# A fitted model's guesses for possibly hypothetical materials

When Zn2Te3O10 (space group P2_1/m) is calculated with ML-r2SCAN+U, with HSE06's ε∞, the total (electronic + ionic) dielectric constant is 16.3. When Ni2CoMn2O8 (space group P3) is calculated with ML-r2SCAN+U, with HSE06's ε∞, the total (electronic + ionic) dielectric constant is 12.0. When Sb2OTe2 (space group R-3m) is calculated with ML-HSEsol, the total (electronic + ionic) dielectric constant is 139. We ran ML-r2SCAN on Sr2InSbO6 (space group P21/c) and found that its total (electronic + ionic) dielectric constant is 15.4.